Machine-learning estimates for known or invented materials:

With ML-DFT-r2SCAN, we obtain for Ge3Se5 in P-1 a C66 of 11.5 GPa.
With ML-DFT-r2SCAN, we obtain for BaIrAs2 in C2/m a C66 of 34.3 GPa.
With ML-DFT-r2SCAN, we obtain for GaSn in Imm2 a C66 of 23.7 GPa.
Calculations on MgSnP4O12 in C2/c with ML-r²SCAN+U yield a C66 of 27.2 GPa.
Calculations on NbPO4 in Pnma with ML-r²SCAN+U yield a C66 of 55.0 GPa.
With ML-DFT-r2SCAN, we obtain for Cd2V2O7 in P-1 a C66 of 34.6 GPa.
Calculations on Sr2Ca3Sc3Si8 in P-42m with ML-DFT-r2SCAN yield a C66 of 47.0 GPa.
With ML-r²SCAN+rVV10, we obtain for KCoMnSe2 in I-4m2 a C66 of 23.1 GPa.
With ML-DFT-r2SCAN, we obtain for Rb2Cu3(SeO3)4 in P-1 a C66 of 14.1 GPa.
Calculations on Y8AlCoPt6 in I4/mmm with ML-DFT-r2SCAN yield a C66 of 40.3 GPa.
With ML-DFT-r2SCAN, we obtain for Ce5TaNb4AlSn3 in Cmm2 a C66 of 38.2 GPa.
With ML-r²SCAN+rVV10 and r²SCAN, we obtain for AgInGeS4 in I-4 a C66 of 18.8 GPa.
Calculations on AgAsF4 in P21/c with ML-DFT-r2SCAN yield a C66 of 6.6 GPa.
With ML-DFT-r2SCAN, we obtain for CaMgO2 in Pnma a C66 of 72.8 GPa.
Calculations on Ti2SiS5 in P-1 with ML-r²SCAN+rVV10 yield a C66 of 36.3 GPa.
Calculations on Zr2IrRh in P4/mmm with ML-DFT-r2SCAN yield a C66 of 43.7 GPa.